# A fitted model's guesses (not calculations)

ML-r²SCAN run on orthorhombic Hf3GaN2 (Immm), (105) surface finished: E_vac − E_F = 3.44 eV
ML-r2SCAN+rVV10 with HSE06 band edges run on AgMg(110) on top of corundum-type Ga2O3(11−20) finished: Schottky barrier to the conduction band = 0.33 eV
ML-r2SCAN with HSE06 band edges run on orthorhombic Na2LiGaAs2 (Cmce), Ta at the Li position (remark: further charges may be stable) finished: (−/0) level relative to the valence band maximum = 1.55 eV
ML-HSE06 run on monoclinic Cu2CdGeTe2Se2 (C2), As at the Te position (remark: further charges may be stable) finished: (−/0) level relative to the valence band maximum = 0.06 eV
ML-r²SCAN run on monoclinic CsBiO2 (C2/c), (100) surface, from the bulk band edges finished: ionization potential (IP) = 4.06 eV
an ML model of the study of adsorption in HSE06 (starting from r2SCAN's structures) run on monoclinic ScInO3 (C2/m), (100) surface finished: HSE06-calculated oxygen adsorption energy ΔE_O = 3.94 eV
ML-r²SCAN run on Ag2IrGa (I4/mmm) finished: bulk resistivity at room temperature = 8.1 uOhm cm
ML-r²SCAN run on SrScF5 (Pbcm) (remark: without LO-TO splitting) finished: highest optical phonon frequency at Γ = 552 cm-1
ML-r2SCAN+rVV10 run on non-crystalline Sb0.41Se0.3Te0.29 (remark: a learned potential made the glass) finished: formation energy relative to the pure elements = -0.09 eV atom⁻¹
ML-r2SCAN+rVV10 run on triclinic HoPTeS3 (P-1) finished: effective mass of a hole (m*_h) = 1.26 m0
ML-r2SCAN with HSE06 band edges run on C11H14O3 (P1), interstitial C, in the growth that favours it most (remark: further charges may be stable) finished: midgap formation energy = 3.10 eV
ML-r2SCAN+rVV10 with HSE06 band edges run on Fm-3m Li2O(111) covered by R-3m YOF(01-12), fit 2 finished: valence-band edge of YOF above that of Li2O = -1.95 eV
ML-r2SCAN with hybrid band edges run on interface between a-Nb0.6Hf0.4O1.4N0.6 and 4H-SiC (remark: a learned potential made the glass; this method failed a lab check) finished: conduction-band offset ΔE_c (Nb0.6Hf0.4O1.4N0.6 minus 4H-SiC) = -0.72 eV
ML-r²SCAN run on non-crystalline Al0.5Si0.31Y0.19O1.66 (remark: a learned potential made the glass) finished: predicted band gap including tail states = 4.48 eV
ML-PBEsol run on cubic Pm3TlN (Pm-3m) finished: bulk resistivity at room temperature = 31.6 uOhm cm
ML-r2SCAN+U run on tetragonal Mg7Th2O11 (P4/nmm) finished: effective mass of a hole (m*_h) = 2.00 m0
ML-r2SCAN+rVV10 run on two-layer LiIO2F4 (remark: this method failed a lab check) finished: interlayer separation energy = 0.311 J m⁻²
an ML model of a dielectric-dependent hybrid with spin–orbit coupling run on PbHfO3/CaHfO3 on BaSn0.5Ge0.5O3(001) (remark: this method failed a lab check) finished: valence-band edge of PbHfO3 above that of CaHfO3 = 1.13 eV
ML-r2SCAN+rVV10 run on monoclinic K2LaPuSe4 (P2/m) finished: formation enthalpy = -1.96 eV atom⁻¹
an ML model of the study of a defect (r2SCAN+rVV10, against HSE06's band edges) run on orthorhombic PrTeI (Pmmn), H interstitial defect (remark: further charges may be stable) finished: ΔE_f of the defect at midgap under optimal growth conditions for its formation = 1.68 eV
ML-r2SCAN+rVV10 run on non-crystalline Ge0.53W0.41La0.06O2.38 (remark: a learned potential made the glass) finished: tensile modulus = 39.6 GPa
ML-HSE06 with spin–orbit coupling run on Si1−xGex (x = 0.96875)/Hg0.3125Zn0.6875S0.4375Te0.5625 heterostructure grown on Ge(110) (remark: this method failed a lab check) finished: valence-band edge of Si0.03125Ge0.96875 above that of Hg0.3125Zn0.6875S0.4375Te0.5625 = 0.54 eV
ML-r2SCAN and r2SCAN+rVV10 run on SrYZnPSe3 (Cmm2) finished: ε_inf = 7.23
ML-HSE06 with spin–orbit coupling run on GaAs/In0.3125Ga0.6875As0.8125P0.1875 on In0.4375Al0.5625As(001) (remark: this method failed a lab check) finished: valence-band edge of GaAs above that of In0.3125Ga0.6875As0.8125P0.1875 = 0.13 eV